Surrogate-model predictions

Within estimated r²SCAN, interstitial zinc diffusion in SiC (carborundum) (F-43m) (3C, charge state 0) is found to have a migration barrier of 1.37 eV.